La4 O7 S3 Si2 (I41/amd), substitutional Cl on the O site (Cl_O), growth conditions giving the lowest defect formation energy by ML-r2SCAN with HSE06 band edges (remark: further charges may be stable) -> E_form at the VBM (q = +1) -0.06 eV